Task: estimate the ML-r²SCAN+rVV10 result for ScGe<sub>3</sub> [Pm-3m].
Answer: unscreened plasma frequency 8.61 eV

Task: estimate the ML-r2SCAN result for GaAu<sub>2</sub>Pd<sub>5</sub> [I4/mcm].
Answer: unscreened plasma frequency 4.27 eV

Task: estimate the ML-r2SCAN result for Pd<sub>3</sub>Ag<sub>3</sub>Ni<sub>18</sub>Zn<sub>11</sub>Pr<sub>3</sub> [P4/mmm].
Answer: unscreened plasma frequency 3.30 eV

Task: estimate the ML-r2SCAN result for In<sub>2</sub>AuMn [P-3m1].
Answer: unscreened plasma frequency 5.84 eV

Q: What does ML-r2SCAN give for Sr6Fe9Bi2P12 [Ibam]?
A: The unscreened plasma frequency is 1.24 eV.

Q: What does ML-r2SCAN give for AlFeZr<sub>2</sub> [Fm-3m]?
A: The unscreened plasma frequency is 3.45 eV.

Q: What does ML-r2SCAN give for Sn<sub>3</sub>Mg<sub>4</sub>Sr<sub>2</sub>Sb [P-4m2]?
A: The unscreened plasma frequency is 4.49 eV.

Task: estimate the ML-r2SCAN result for BeNi<sub>7</sub> [Fm-3m].
Answer: unscreened plasma frequency 5.63 eV